A fitted model's guesses for materials that may not exist

C₁₂H₈CoN₈ (P-1)
functional: ML-r²SCAN+rVV10
volume per atom: 10.4 Å3/atom

Ca₂Sn (dicalcium stannide) (Pnma), Fe_Ca, in the growth that favours it most
functional: ML-r²SCAN with HSE06 band edges
remark: further charges may be stable
ΔE_f(q = 0) with the Fermi energy at the VBM: 1.60 eV